A fitted model's guesses for possibly hypothetical materials (not first-principles results)

crystal & symmetry & theory & optical absorption edge at 1 μm⁻¹ (direct transitions only) [eV] \\
\hline
SrCuSeF & P4/nmm, no. 129 & ML-r²SCAN shifted to the HSE06 gap & 2.5 \\